A fitted model's guesses for materials that may not exist (not first-principles results):

Compound & Functional & Remark & low-frequency dielectric constant \\
\hline
a-C11N13Si76 (2.215 g/cc) & ML-DFT-r2SCAN & a learned potential made the glass & 15.8 \\
a-Al2O3-MgO (molar ratio 65.3:34.7) & ML-DFT-r2SCAN & a learned potential made the glass & 8.6 \\
a-SiO2-GeO2-TiO2 (molar ratio 49:28:23) & ML-DFT-r2SCAN & a learned potential made the glass & 6.00 \\
a-ZrO2-Ga2O3-Ta2O5-Nb2O5 (molar ratio 72.6:12.7:7.6:7) & ML-DFT-r2SCAN & a learned potential made the glass & 20.8 \\
a-Hf0.77Zr0.12Ga0.11O0.89N0.7 & ML-DFT-r2SCAN & a learned potential made the glass & 24.0 \\
a-La2O3-CaO-SiO2 (molar ratio 69.5:15.3:15.3) & ML-DFT-r2SCAN & a learned potential made the glass & 24.0 \\
a-Si0.62Zr0.22Ca0.16O0.6N0.83 & ML-DFT-r2SCAN & a learned potential made the glass & 12.5 \\
a-Bi2O3-Ga2O3-Ta2O5-PbO (molar ratio 46.4:20.5:11.6:21.4) & ML-DFT-r2SCAN & a learned potential made the glass & 22.7 \\
a-ZrO2-TiO2-WO3 (molar ratio 47:37:16) & ML-DFT-r2SCAN & a learned potential made the glass & 22.6 \\
a-In2O3-SiO2-ZnO-La2O3 (molar ratio 62.8:21.5:13.2:2.5) & ML-DFT-r2SCAN & a learned potential made the glass & 14.8 \\
amorphous La66Fe34 oxynitride with 38% N & ML-DFT-r2SCAN & a learned potential made the glass & 24.6 \\
amorphous Hf61Ge39 oxynitride with 32% N & ML-DFT-r2SCAN & a learned potential made the glass & 17.2 \\
a-HfO2-Ga2O3 (molar ratio 92.5:7.5) & ML-DFT-r2SCAN & a learned potential made the glass & 18.1 \\
a-In2O3-GeO2-WO3 (molar ratio 39.9:33.6:26.6) & ML-DFT-r2SCAN & a learned potential made the glass & 13.5 \\
amorphous W85Sr8B7 oxynitride with 59% N & ML-DFT-r2SCAN & a learned potential made the glass & 18.1 \\
a-Ta2O5-WO3-TiO2 (molar ratio 41.8:44:14.2) & ML-DFT-r2SCAN & a learned potential made the glass & 16.8 \\
a-ZrO2-HfO2-MgO (molar ratio 66:17:17) & ML-DFT-r2SCAN & a learned potential made the glass & 21.7 \\
amorphous In62Ga24Al14 oxide & ML-DFT-r2SCAN & a learned potential made the glass & 14.1 \\
a-Se68As30In2 & ML-DFT-r2SCAN & a learned potential made the glass & 11.1 \\
a-TiO2-La2O3-BaO (molar ratio 52.4:22:25.6) & ML-DFT-r2SCAN & a learned potential made the glass & 20.1 \\
amorphous Sb34Si8Te58 & ML-DFT-r2SCAN & a learned potential made the glass & 31.5 \\
amorphous Ni67Y33 oxide & ML-DFT-r2SCAN & a learned potential made the glass & 15.4 \\
a-Si0.82N0.08H0.1 (2.251 g/cc) & ML-DFT-r2SCAN & a learned potential made the glass & 15.3 \\
a-TiO2-In2O3-ZnO (molar ratio 55.4:20.5:24.1) & ML-DFT-r2SCAN & a learned potential made the glass & 21.6 \\
amorphous Al50B35Zr15 oxynitride with 50% N & ML-DFT-r2SCAN & a learned potential made the glass & 10.6 \\
amorphous Ba64Zn30Sb6 oxide & ML-DFT-r2SCAN & a learned potential made the glass & 16.0 \\
a-HfO2-Al2O3-La2O3-PbO (molar ratio 57.1:26.5:9.5:6.8) & ML-DFT-r2SCAN & a learned potential made the glass & 16.4 \\
a-Se61In20Ge11P8 & ML-DFT-r2SCAN & a learned potential made the glass & 13.7 \\
a-Al0.56B0.22Mg0.14Si0.08O0.69N0.52 & ML-DFT-r2SCAN & a learned potential made the glass & 8.4 \\
a-TiO2-Nb2O5-Ta2O5 (molar ratio 77.3:19:3.7) & ML-DFT-r2SCAN & a learned potential made the glass & 28.7 \\
amorphous As27Sb19P54 & ML-DFT-r2SCAN & a learned potential made the glass & 20.7 \\
a-ZrO2-P2O5 (molar ratio 97.4:2.6) & ML-DFT-r2SCAN & a learned potential made the glass & 22.8 \\